Estimates for ideal, clean interfaces

1. manganese dioxide (100) on top of beryllium selenide (110): ML-r²SCAN+rVV10 ideal work of separation (W_sep) 0.96 J/m^2